Values estimated by a neural network for possibly hypothetical materials (not first-principles results):

Calculations on Ca6PdAu (I4/mmm) with ML-DFT-r2SCAN yield a bare intraband plasma frequency ħω_p of 3.9 eV.
With ML-DFT-r2SCAN, we obtain for Mg3Zn2CoCuPd10 (Fmm2) a bare intraband plasma frequency ħω_p of 4.1 eV.
With ML-DFT-r2SCAN, we obtain for ScZrPtPd (F-43m) a bare intraband plasma frequency ħω_p of 5.5 eV.
With ML-DFT-r2SCAN, we obtain for MgAl6 (P4/mmm) a bare intraband plasma frequency ħω_p of 9.3 eV.